trigonal AcNiRuO6 (space group P312)
functional: ML-r2SCAN+U and HSE06
low-frequency dielectric constant: 19.6

tetragonal AgAlSi2Se4 (space group I-42m)
functional: ML-HSE06+D3
low-frequency dielectric constant: 9.6

Ca2VSe4 (space group P21/m)
functional: ML-r2SCAN+U+rVV10 and HSE06
low-frequency dielectric constant: 14.1

triclinic KNa2LiBr4 (space group P1)
functional: ML-r2SCAN and r2SCAN+rVV10
low-frequency dielectric constant: 6.20

monoclinic TlBrF (space group Pm)
functional: ML-r²SCAN
low-frequency dielectric constant: 13.7

RbLaGeS4 (space group P21)
functional: ML-r2SCAN and r2SCAN+rVV10
low-frequency dielectric constant: 9.8

tetragonal Sc2ReO5 (space group I4/m)
functional: ML-r²SCAN
low-frequency dielectric constant: 22.5

orthorhombic CuPtO2 (space group Pmna)
functional: ML-r2SCAN and HSE06
low-frequency dielectric constant: 9.3

Gd3Al5O12 (space group Ia-3d)
functional: ML-r²SCAN
low-frequency dielectric constant: 11.8

monoclinic K2Li2UTe4 (space group C2/m)
functional: ML-r2SCAN and r2SCAN+rVV10
low-frequency dielectric constant: 10.7

Ag2BeGeS4 (space group I-4)
functional: ML-r²SCAN
low-frequency dielectric constant: 8.9

rhombohedral Cd3In2Se6 (space group R3)
functional: ML-r2SCAN and r2SCAN+rVV10
low-frequency dielectric constant: 10.1